Within ML-r2SCAN+rVV10 with HSE06 band edges, monolayer HfSe2 on Os(0001) (remark: this method failed a lab check) is found to have an electron Schottky barrier of 0.3 eV.

ZnB16Mo7 in P312 was studied in ML-r2SCAN, quasi-harmonic to first order, where its direction-averaged linear expansion coefficient αL(300 K) computed with the r2SCAN functional equals 6 10⁻⁶/K.

TiN on Si(110) was studied in ML-r2SCAN meta-GGA, where its interfacial energy equals 1.9 J m-2.

PbS(110) with a Sn(100) overlayer was studied in ML-r2SCAN+rVV10 (remark: this method failed a lab check), where its work per unit area to separate the interface into two free surfaces equals 0.6 J m-2.

Within ML-r2SCAN+rVV10 with HSE06 band edges, Al(100) on a GaS(0001) substrate (remark: this method failed a lab check) is found to have an electron Schottky barrier of 0.5 eV.

Mg5VSn2 in P-4m2 was studied in ML-r2SCAN meta-GGA, where its formation energy per atom equals -0.1 eV atom⁻¹.

CrPtB in Cmcm was studied in ML-r2SCAN meta-GGA, where its electrical resistivity at 300 K equals 28 μΩ-cm.

Within ML-HSE06 hybrid DFT, a (010) slab of CdSnP14 in Pnma (from the bulk band edges) is found to have an ionization energy of 5.5 eV.

A pair of Ni_Sr and Sr_Ni antisite defects in SrLa2NiTe5 in P21/m (charge: 0) was studied in ML-r2SCAN meta-GGA, where its defect formation energy E_form of a closely spaced antisite pair equals 2.5 eV.

Within ML-r2SCAN meta-GGA, Lu12Zr11PO41N in Cm is found to have a high-frequency dielectric constant of 4.1.

Be and Si on each other's sites in Be2Si in Fm-3m (charge: 0) was studied in ML-r2SCAN meta-GGA, where its defect formation energy E_form of a closely spaced antisite pair equals 2.0 eV.

Within ML-r2SCAN+rVV10 with HSE06 band edges, P4/nmm BiOCl(001) on P3121 BeF2(10-10) is found to have a barrier height for holes going from BiOCl to BeF2 of 3.5 eV.

Within ML-r2SCAN meta-GGA, a film of PtGe on AlN(10-10) is found to have an interfacial energy of 2.0 J m-2.

Within ML-r2SCAN+rVV10, amorphous Si63Al23P14 oxynitride with 14% N (remark: a learned potential made the glass) is found to have a gravimetric density of 2.5 g/cm3.

ZnTeO4 in P2/c was studied in ML-r2SCAN meta-GGA, where its r2SCAN-BTE orientationally averaged lattice thermal conductivity at 300 K in the isotopically pure limit equals 6 W/m·K.

ordered Sr0.75Ca0.25F2 in P-1 was studied in ML-r2SCAN, quasi-harmonic to first order, where its direction-averaged linear expansion coefficient αL(300 K) computed with the r2SCAN functional equals 19 10⁻⁶/K.

SiAsTe in Pnna was studied in ML-r2SCAN+rVV10, where its average electron effective mass equals 0.6 m0.

Within ML-r2SCAN meta-GGA, VB2PRu6Pt in I4/mmm is found to have a bulk elastic modulus of 295 GPa.

AgCuWS4 in I222 was studied in ML-r2SCAN meta-GGA, where its formation energy per atom equals -0.4 eV atom⁻¹.

Within ML-HSE06 hybrid DFT, amorphous SiO2–La2O3–MgO–TiO2 (53.5 mol% SiO2, 16.3 mol% La2O3, 19.8 mol% MgO, 10.5 mol% TiO2) (remark: a learned potential made the glass) is found to have an estimated Eg (with band tails) of 4.9 eV.

Within ML-HSE06 with spin–orbit coupling, the CdSe/CdS heterojunction, strained to ZnTe (110) (remark: this method failed a lab check) is found to have a barrier height for electrons going from CdSe to CdS of 0.0 eV.

Within ML-r2SCAN on a learned potential's paths, migration of the Ca vacancy in Sr8Ca7PdO16 in Cmcm (ion charge: 2, path: the easiest) is found to have a migration energy of 1.8 eV.

Within ML-r2SCAN+rVV10 with HSE06 band edges, P4/nmm PrOCl(001) on P3121 Te(10-10) (remark: 4f levels left out) is found to have a barrier height for holes going from PrOCl to Te of -3.1 eV.

Ra3V2O8 in R-3m was studied in ML-r2SCAN+rVV10, where its r2SCAN-BTE orientationally averaged lattice thermal conductivity at 300 K in the isotopically pure limit equals 1.2 W/m·K.